Read every value below as a machine-learned estimate of what the stated method would give, not as a calculation or measurement. Some random noise has been added.

For reference, the surrogate r2SCAN+rVV10 separation energy per unit area (after relaxation, impurity kept on the side that minimizes the energy) for an overlayer of Os(0001) on Al₂O₃(0001) (corundum structure) with chlorine at an areal density of 8.9 nm^-2 at the buried interface (remark: this method failed a lab check: a work of adhesion's change between two substrates) is about 0.6 J m-2.
[surrogate r2SCAN+rVV10] The relaxed work of separation (impurity left on the energetically preferred surface) for a film of Cu(001) on TaN-terminated Ta₂N(-12-11) (ε-Fe2N structure) with hydrogen at an areal density of 4.9 nm^-2 at the interface (remark: this method has passed no lab check, and failed one on pairs that react) is 2.60 J m-2.
Checked the surrogate r2SCAN+rVV10 film-substrate work of separation (including relaxation, with the impurity remaining on the surface where it is more stable) for V(110) on YOF(0001) (rhombohedral oxyfluoride structure) with 0.62 ML of carbon where the two meet (remark: this method failed a lab check: a work of adhesion's change between two substrates) and got 0.6 J m-2.
Next is the Ce(001)-on-Ta₂C(01-12) (anti-CdI2 structure) interface carrying fluorine at a coverage of 1.50 ML (remark: this method has passed no lab check, and failed one on pairs that react), where surrogate r2SCAN+rVV10 puts the relaxed interfacial work of separation at 1.6 J m-2.
For Cu(111) on Ni₂Si(210) (Co2Si structure) with carbon at an areal density of 4.8 nm^-2 where the two meet (remark: not checked against measurements), the surrogate r²SCAN relaxed work of separation (impurity left on the energetically preferred surface) is 2.59 J m-2.
Turning to CuAu(101) on TaB(111) (CrB structure) with 0.21 ML of hydrogen trapped beneath the film (remark: not checked against measurements), the surrogate r²SCAN relaxed work of adhesion amounts to 2.6 J m-2.
According to surrogate r2SCAN+rVV10, the relaxed separation work (lower of the values for leaving the impurity on the film or on the substrate) for Cu(111) deposited over chlorine at 0.64 monolayer coverage on MgF₂(110) (rutile structure) (remark: this method failed a lab check: a work of adhesion's change between two substrates) equals about 0.6 J m-2.
Applied to a layer of Sn(100) on a substrate of MoB₂(10-14) (rhombohedral MoB₂ structure) with manganese at a dose of 6.4e14 cm^-2 sandwiched between them (remark: this method has passed no lab check, and failed one on pairs that react), surrogate r2SCAN+rVV10 gives the work of adhesion (energy per area to part the interface into relaxed surfaces, leaving the impurity where the energy is lower) as about 3.23 J m-2.
According to surrogate r2SCAN+rVV10, the separation energy per unit area (after relaxation, impurity kept on the side that minimizes the energy) for the Rh(111)-on-ZnO(10-10) (wurtzite structure) interface carrying sulfur at 0.62 monolayer coverage (remark: this method failed a lab check: a work of adhesion's change between two substrates) equals about 0.5 J m-2.
This section concerns WSi₂(001) (molybdenum disilicide structure) coated with CuZn(110), with 1.1e15 atoms/cm² of oxygen at the boundary (remark: this method has passed no lab check, and failed one on pairs that react), whose work of separation (relaxed, with the impurity staying on whichever surface gives the lower energy) in surrogate r2SCAN+rVV10 is 1.40 J m-2.
Question: For In(101) on LiF(001) (rock salt structure) with 5.4 sulfur atoms per square nanometre where the two meet (remark: not checked against measurements), what is the work of separation in surrogate r²SCAN? Answer: 0.0 J m-2.
The short answer is that the surrogate r²SCAN work of separation (relaxed, with the impurity staying on whichever surface gives the lower energy) for the Cr(110)/VN(110) (rock salt structure) interface after the addition of oxygen at a coverage of 0.17 ML (remark: not checked against measurements) is about 3.4 J m-2.
Entry for a film of TiAl(101) on Ti₂N(101) (anti-rutile structure) with an amount of carbon equivalent to 0.81 ML at the interface (remark: this method has passed no lab check, and failed one on pairs that react): surrogate r2SCAN+rVV10 relaxed work of separation (impurity left on the energetically preferred surface) = 3.4 J m-2.
We report the surrogate r²SCAN relaxed separation work (lower of the values for leaving the impurity on the film or on the substrate) for NiAl(110) on WB(112) (α-MoB structure) with 8.7 atoms of oxygen per square nanometre trapped beneath the film (remark: not checked against measurements) as 0.7 J m-2.
This section concerns the interface between Ce(111) and TiSi₂(111) (C54 structure) containing an amount of nitrogen equivalent to 3/4 ML (remark: this method has passed no lab check, and failed one on pairs that react), whose relaxed work of separation (cost per unit area of detaching the film, with the impurity on the more favourable face) in surrogate r2SCAN+rVV10 is 1.6 J m-2.
Here the interfacial work of separation (both surfaces relaxed, impurity retained by the one that binds it more strongly) for Au(111) on TiN(001) (rock salt structure) with 1 ML of carbon trapped beneath the film (remark: not checked against measurements) is given by surrogate r²SCAN as 0.09 J m-2.
For a system consisting of the Cu(111)/Sc-terminated ScB₂(0001) (aluminium diboride structure) interface after the addition of an amount of titanium equivalent to 0.36 ML (remark: not checked against measurements), the surrogate r²SCAN relaxed separation work (lower of the values for leaving the impurity on the film or on the substrate) is about 3.2 J m-2.
Within the surrogate r2SCAN+rVV10 approximation, the interfacial work of separation (both surfaces relaxed, impurity retained by the one that binds it more strongly) for Mo-terminated Mo₂B(001) (CuAl2 structure) covered first with 1 ML of phosphorus and then with Mo(110) (remark: this method has passed no lab check, and failed one on pairs that react) takes the value 3.6 J m-2.
